Values estimated by a neural network for real and hypothetical materials (not simulated directly):

Au4Se (I4/m) by ML-r2SCAN => luminous transmittance T_lum for a 10 nm thin film 23 %
Sr2MgRh5Ge2 (P4/mbm) by ML-r2SCAN => luminous transmittance T_lum for a 10 nm thin film 31 %
YRuSnF (P4/nmm) by ML-r2SCAN => luminous transmittance T_lum for a 10 nm thin film 29 %
Y4Co3PPdPt5 (P3m1) by ML-r2SCAN => luminous transmittance T_lum for a 10 nm thin film 25 %
NbCu2Zn2 (Cmmm) by ML-r2SCAN => luminous transmittance T_lum for a 10 nm thin film 29 %
Ca14La6Y3Al8 (R-3m) by ML-r2SCAN => luminous transmittance T_lum for a 10 nm thin film 32 %
Sc4Pt15Sn (P4/mmm) by ML-r2SCAN => luminous transmittance T_lum for a 10 nm thin film 12 %
Zr2AgAu (C2/m) by ML-r2SCAN => luminous transmittance T_lum for a 10 nm thin film 21 %
Al3Mo9Se2S6O8 (Cmmm) by ML-r2SCAN => luminous transmittance T_lum for a 10 nm thin film 43 %
Mg12CuO3 (P4/mmm) by ML-r2SCAN => luminous transmittance T_lum for a 10 nm thin film 26 %
VSn (Pm-3m) by ML-r2SCAN => luminous transmittance T_lum for a 10 nm thin film 21 %
ScAl2 (Pnma) by ML-r2SCAN => luminous transmittance T_lum for a 10 nm thin film 19 %
Sr3Ni6Sb4P2 (Immm) by ML-r2SCAN => luminous transmittance T_lum for a 10 nm thin film 40 %
Y3B3Sb2Rh13 (R3m) by ML-r2SCAN => luminous transmittance T_lum for a 10 nm thin film 21 %
MgAlSi3 (P1) by ML-r2SCAN => luminous transmittance T_lum for a 10 nm thin film 23 %
LaMg6Ni6 (Immm) by ML-r2SCAN => luminous transmittance T_lum for a 10 nm thin film 29 %